Estimated by a model fitted to DFT

Compound  Theory  Remark  W_sep [J m⁻²]
tetragonal ZnCN2(110) on tetragonal CaMoO4(101)  ML-r2SCAN+rVV10  -  1
film of La(001) on niobium monoxide-structured NbO(110)  ML-r2SCAN+rVV10  this method has passed no lab check, and failed one on pairs that react  3
cubic ThO2(110) on orthorhombic FeSe2(101)  ML-r2SCAN+rVV10  -  0.6
Pnma Ni2Si(001) on Fm-3m Cu(111)  ML-r2SCAN+rVV10  -  3.2
cubic ScRh3(110) on tetragonal V3S(110)  ML-r2SCAN+rVV10  -  4
rhombohedral PrAlO3(11-20) on rhombohedral BiAlO3(11-20)  ML-r2SCAN+rVV10  -  3.7
orthorhombic MoGe2(100) on hexagonal Os(10-10)  ML-r2SCAN+rVV10  -  4.1
hexagonal Mg(10-11) on orthorhombic PtGe(001)  ML-r2SCAN+rVV10  -  2.2
film of Au(001) on β-NaFeO2-structured LiGaO2(100)  ML-r2SCAN+rVV10  this method failed a lab check: a work of adhesion's change between two substrates  1.4
film of TiAl(101) on rock salt-structured LiCl(001)  ML-r2SCAN+rVV10  this method failed a lab check: a work of adhesion's change between two substrates  0.4
cubic YP(100) on orthorhombic PtGe2(010)  ML-r2SCAN+rVV10  -  1.3
I4/mmm Gd2BiO2(101) on P4/mmm MnIr(110)  ML-r2SCAN+rVV10  -  2.2
I4/mmm K2MgH4(001) on C2/m As2Te3(100)  ML-r2SCAN+rVV10  -  0.2
orthorhombic TcP3(100) on hexagonal GaS(0001)  ML-r2SCAN+rVV10  -  0.2
tetragonal HfSiS(001) on hexagonal ZnO(10-10)  ML-r2SCAN+rVV10  this method failed a lab check: work of separation  0.6
cubic Nb3Au(100) on tetragonal Ca4As2O(001)  ML-r2SCAN+rVV10  this method failed a lab check: work of separation  1.6
Rh(001) on Mo2N(001) (anti-anatase structure)  ML-r2SCAN+rVV10  this method has passed no lab check, and failed one on pairs that react  4.3
cubic Nb(110) on orthorhombic ZnCl2(110)  ML-r2SCAN+rVV10  this method failed a lab check: work of separation  1.4
orthorhombic Zr2Se(010) on tetragonal Pt2Si(112)  ML-r2SCAN+rVV10  -  3.1
cubic HfW2(111) on W(110) [Im-3m]  ML-r2SCAN+rVV10  -  6.5
Pm-3n W(100) on P42/n Zr3Ge(100)  ML-r2SCAN+rVV10  -  4.6
hexagonal Tm(10-11) on orthorhombic V3B4(112)  ML-r2SCAN+rVV10  -  3.6
hexagonal Zn(0001) on hexagonal Ru(10-10)  ML-r2SCAN+rVV10  -  3.8
cubic Ir(110) on monoclinic PbTi3O7(101)  ML-r2SCAN+rVV10  this method failed a lab check: work of separation  1.3